Surrogate-model predictions

Within estimated r²SCAN+rVV10, t-ZrO2(100) on a MoO3(100) substrate is found to have a separation work of 0.6 J m-2. Within estimated r²SCAN+rVV10, an In(101)/C49-type TiSi2(001) stack (remark: this method has passed no lab check, and failed one on pairs that react) is found to have an ideal work of separation (W_sep) of 1.5 J m-2. Within estimated r²SCAN+rVV10, Rb2S(110) on a MgCl2(0001) substrate is found to have a separation work of 0.2 J m-2. rock-salt NbN(100) on an Ir3Ge7(100) substrate was studied in estimated r²SCAN+rVV10, where its separation work equals 1.9 J m-2. Within estimated r²SCAN+rVV10, Pm-3m LaMg(110) on P4/mmm NbIr(101) is found to have a separation work of 2.9 J m-2. Li(110) on a BaMg2As2(0001) substrate was studied in estimated r²SCAN+rVV10 (remark: this method failed a lab check: work of separation), where its separation work equals 1 J m-2. cubic La(100) on a MgF2(100) substrate was studied in estimated r²SCAN+rVV10 (remark: this method failed a lab check: work of separation), where its separation work equals 0.6 J m-2. CoPt(001) on a TiIr3(110) substrate was studied in estimated r²SCAN+rVV10, where its separation work equals 5.3 J m-2. LaPd3(100) on a BiOI(001) substrate was studied in estimated r²SCAN+rVV10 (remark: this method failed a lab check: work of separation), where its separation work equals 0.8 J m-2. Within estimated r²SCAN+rVV10, VFeSb(110) on a Tl2PtCl6(110) substrate is found to have a separation work of 1.7 J m-2. Within estimated r²SCAN+rVV10, KLaTe2(01-12) on a HfS2(0001) substrate is found to have a separation work of 0.1 J m-2. V2GaC(0001) on a cubic HfO2(110) substrate was studied in estimated r²SCAN+rVV10 (remark: this method failed a lab check: work of separation), where its separation work equals 2.6 J m-2. P63/mmc Hf(0001) on F-43m ZrCoBi(110) was studied in estimated r²SCAN+rVV10 (remark: this method failed a lab check: work of separation), where its separation work equals 3.3 J m-2. a Sr(111)/tetragonal zirconia-type ZrO2(001) stack was studied in estimated r²SCAN+rVV10 (remark: this method failed a lab check: a work of adhesion's change between two substrates), where its ideal work of separation (W_sep) equals 1.4 J m-2. Ir3Ge7(100) on a CoSi(100) substrate was studied in estimated r²SCAN+rVV10, where its separation work equals 2.6 J m-2. Within estimated r²SCAN+rVV10, ThRh3(110) on a MnPd(001) substrate is found to have a separation work of 4.6 J m-2. Within estimated r²SCAN+rVV10, PtS(112) on a Ba4As2O(001) substrate is found to have a separation work of 1.8 J m-2. Within estimated r²SCAN+rVV10, NbAu2(11-20) on a Ru5Si3(100) substrate is found to have a separation work of 4 J m-2. Within estimated r²SCAN+rVV10, Ti(0001) on a LiTa3O8(110) substrate (remark: this method failed a lab check: work of separation) is found to have a separation work of 2.8 J m-2. Pb(100) on a LaOF(001) substrate was studied in estimated r²SCAN+rVV10 (remark: this method failed a lab check: work of separation), where its separation work equals 0.4 J m-2. TiTc(100) on a Si3Ge(112) [diamond structure (110)] substrate was studied in estimated r²SCAN+rVV10 (remark: this method failed a lab check: work of separation), where its separation work equals 5.2 J m-2. Fddd BaAu2P4(001) on Fm-3m Mg2Si(110) was studied in estimated r²SCAN+rVV10, where its separation work equals 1.6 J m-2. Within estimated r²SCAN+rVV10, Y3Ge5(010) on an In(101) substrate is found to have a separation work of 1.3 J m-2. Within estimated r²SCAN+rVV10, a Bi(0001)/NbN(001) stack (remark: this method has passed no lab check, and failed one on pairs that react) is found to have an ideal work of separation (W_sep) of 0.9 J m-2.